The numbers that follow are not calculations or measurements: all are machine-learned estimates of what the specified method would give. Some random noise has been added.

The table lists the ML-estimated hybrid DFT (HSE06) E_bind (neutral defects, energy cost of separating the pair) for the Mg_Ge–Cu_i complex in diamond-cubic Ge (Fd-3m) as 1.5 eV.
System: the hafnium–nitrogen complex (Hf_Si–N_i) in diamond cubic Si; functional: ML-estimated hybrid DFT (HSE06); binding energy (positive if they attract) (between neutral defects): 2.5 eV.
The short answer is that the ML-estimated hybrid DFT (HSE06) incremental interstitial binding energy for an extra tantalum atom between lattice sites trapped by the B3V cluster in Ge (remark: all defects neutral) is 5.40 eV.
Question: For a nearest-neighbor C_i–Pt_Ge pair in zincblende Si0.5Ge0.5 (F-43m, No. 216, an ordered alloy), what is the E_b for neutral pair from neutral constituents (> 0 is attractive) in ML-estimated hybrid DFT (HSE06)? Answer: 1.1 eV.
This section concerns a complex of one vacancy and three Sn on adjoining lattice sites in diamond cubic Si with an interstitial tantalum atom attached, whose interstitial trapping energy (energy before capture minus energy after, neutral charge states throughout) in ML-estimated hybrid DFT (HSE06) is about 2.20 eV.
The value we adopt for the ML-estimated hybrid DFT (HSE06) attachment energy (one extra neutral interstitial joining a neutral cluster, positive if bound) of the defect in Ge made by adding an extra ruthenium atom between lattice sites to a vacancy whose nearest neighbours include four B is about 4.18 eV.
The ML-estimated hybrid DFT (HSE06) functional places the interstitial binding energy (relative to the existing neutral cluster and a distant neutral interstitial, positive if bound) for an extra niobium atom between lattice sites held at a vacant site bordered by four Ga in substitutional positions in diamond cubic Si (Fd-3m) at about 1.69 eV.
